Rough figures, taken from calculations and perturbed at random

approximate HSE06 run on monoclinic ZrO2 (space group P21/c), C on O's site next to Hf on Zr's site finished: ε(+4/+3) − Ev = 2.59 eV
approximate HSE06 run on h-BN, (Mg_B–Si_B) defect complex (remark: the host may rearrange around Mg_B–Si_B(-1); the host may rearrange around Mg_B–Si_B(-2)) finished: ε(-1/-2) − Ev = 4.11 eV
approximate HSE06 run on m-HfO2, (S_O–Sn_Hf) defect complex (remark: a level of S_O–Sn_Hf may be missing) finished: ε(+2/0) − Ev = 1.91 eV
approximate HSE06 run on α-quartz SiO2, (Ga_Si–N_O) defect complex finished: ε(0/-1) − Ev = 2.28 eV